These calculated values have been blurred a little, so none is exact

crystal  symmetry  system  method  remark  result
monoclinic ZrO2  P21/c  Sr on the Zr site beside a Sr_Zr substitution  approximate HSE06  the host may rearrange around Sr_Zr–Sr_Zr(0); the host may rearrange around Sr_Zr(0)  binding energy of the neutral pair 1.41 eV
4H-SiC  P6<sub>3</sub>mc  fluorine interstitial adjacent to vanadium substituting for silicon  approximate HSE06  -  complex binding energy (vanadium<sub>Si</sub><sup>×</sup> + F<sub>i</sub><sup>•</sup> ⇌ (vanadium<sub>Si</sub>–F<sub>i</sub>)<sup>•</sup>, positive means attraction) 1.11 eV
2H-WSe2  P63/mmc  Cl on Se's site next to Re on W's site  approximate HSE06  -  transition level above valence band (+1/0) 0.66 eV
BN  F-43m  O substituting for N with C occupying one B site as its nearest neighbour  approximate HSE06  -  +1/0 charge-state transition energy above the VBM 3.98 eV
alpha-quartz SiO2  P3221  B_Si substitutional defect with Li at an interstitial site as its nearest neighbour  approximate HSE06  the host may rearrange around B_Si–Li_i(-2); some electrons of B_Si–Li_i(-2) may be the host's own; B_Si–Li_i(-2) may not be converged  0/-2 ionization level above the VBM 7.96 eV
fluorite CaF2  -  first-neighbour pair formed by one H atom in an interstitial position and the O_F substitutional defect  approximate HSE06  -  +1/0 level, VBM-referenced 1.7 eV
wurtzite GaN  -  substitutional C on the Ga site and Fe substituting for Ga on neighbouring sites  approximate HSE06  -  +2/+1 thermodynamic level below the CBM 3 eV
ZrSiO4  I41/amd  diffusing Pt interstitials carrying total charge +2, zircon-type  approximate HSE06  -  migration barrier (along [0 0 1]) 1.31 eV
MgO  Fm-3m  nearest-neighbor pair of a vacancy on the oxygen site and substitutional scandium on the magnesium sublattice  approximate HSE06  -  transition level for +1/0 relative to the VBM 5.47 eV
LiTaO3  -  mobile interstitial In [+3], rhombohedral  approximate r2SCAN  -  diffusion barrier (within the (0 0 1) plane) 3.49 eV
β-Ga2O3  -  Be_Ga-V_Ga pair  approximate HSE06  Be_Ga–v_Ga(-4) may not be converged; Be_Ga–v_Ga can rearrange into a lower defect; v_Ga can rearrange into a lower defect  charge-conserving binding energy for Be_Ga(-1) + v_Ga(-3) → Be_Ga–v_Ga(-4) -1.29 eV
HfO2  Pca21  Hf monovacancy in the first coordination shell of H at an interstitial site  approximate HSE06  v_Hf can rearrange into a lower defect  energy gain upon v_Hf(-2) + H_i(+1) → v_Hf–H_i(-1) 1.71 eV